A fitted model's guesses for known or invented materials:

ML-r2SCAN with HSE06 band edges gives the CdZnTe$_2$(001)/LaRh$_2$ interface (remark: this method failed a lab check) an electron Schottky barrier of 0.25 eV.
ML-r2SCAN with HSE06 band edges gives HfSi2 on 6H-SiC(0001) (remark: this method failed a lab check) an electron Schottky barrier of 1.01 eV.
ML-r2SCAN with HSE06 band edges predicts that the Ge(001)/SrSi interface (remark: this method failed a lab check) has an electron Schottky barrier of 0.44 eV.
ML-r2SCAN with HSE06 band edges gives the AlGaN$_2$(0001)/HfIr$_3$ interface (remark: this method failed a lab check) an electron Schottky barrier of 1.91 eV.
ML-r2SCAN with HSE06 band edges predicts that the SiGe(001)/ScB$_{12}$ interface (remark: this method failed a lab check) has an electron Schottky barrier of 0.54 eV.
ML-r2SCAN with HSE06 band edges gives the Si(001)/ScNiSi interface (remark: this method failed a lab check) an electron Schottky barrier of 0.24 eV.
ML-r2SCAN with HSE06 band edges predicts that the Si(001)/ReB$_2$ interface, with In segregated at the interface (remark: this method failed a lab check) has an electron Schottky barrier of 0.46 eV.
ML-r2SCAN with HSE06 band edges predicts that the β-Ga$_2$O$_3$(100)/HfSn interface (remark: this method failed a lab check) has an electron Schottky barrier of 0.10 eV.
ML-r2SCAN with HSE06 band edges gives the InGaAs$_2$(110)/TaCr$_2$ interface (remark: this method failed a lab check) an electron Schottky barrier of -0.10 eV.
ML-r2SCAN with HSE06 band edges gives the c-BN(001)/NbIr interface (remark: this method failed a lab check) an electron Schottky barrier of 3.43 eV.
ML-r2SCAN with HSE06 band edges predicts that the AlSb(001)/ZrNi$_2$Ga interface (remark: this method failed a lab check) has an electron Schottky barrier of 0.85 eV.
ML-r2SCAN with HSE06 band edges predicts that the β-Ga$_2$O$_3$(100)/Co$_2$Si interface (remark: this method failed a lab check) has an electron Schottky barrier of 0.32 eV.